Properties predicted by machine learning for known or invented materials

Formula, Symmetry, Theory, Bulk modulus B [GPa]
Nb48GdSi15 (niobium gadolinium silicide), P1, ML-r2SCAN meta-GGA, 181
Al1 N9, Pm-3m, ML-r2SCAN meta-GGA, 35
Ca2 Ge2 P4 Rh6 Tm3, P4/nmm, ML-r2SCAN meta-GGA, 127
Bi6 Fr1 Ge4 Ni1 Te18, P-3m1, ML-r2SCAN+rVV10, 22